{"compound": "InGa2Sc8", "space_group": "#12", "method": "ML-DFT (r2SCAN)", "formation energy with spin-orbit coupling [eV/atom]": -0.35}
{"compound": "Sr7Mg7CdP12Pb", "space_group": "C2/m", "system": "at 300 K", "method": "ML-r²SCAN+rVV10", "frequency below which heat is carried (50%) [cm-1]": 45.5}
{"compound": "Cu3Pd4Zn2", "space_group": "C2/m", "method": "ML-DFT (r2SCAN)", "estimated band gap with spin-orbit coupling [eV]": 0.00}
{"compound": "CeSr3S7", "space_group": "#44", "method": "ML-hybrid DFT (HSE06)", "estimated least direct gap [eV]": 1.99}